ML-r²SCAN+rVV10 predicts that SnO2 (110) (rutile structure) with a Li (110) overlayer (remark: this method failed a lab check) has a work of separation of 2.85 J/m².
ML-r²SCAN+rVV10 predicts that NaF (110) (rock salt structure) with a Sb (0001) overlayer (remark: this method failed a lab check) has a work of separation of 0.24 J/m².